Values estimated by a neural network (not first-principles results):

We ran ML-r2SCAN on P as a dilute alloying solute in face-centered cubic gold and found that its heat of solution from its element is 1.44 eV.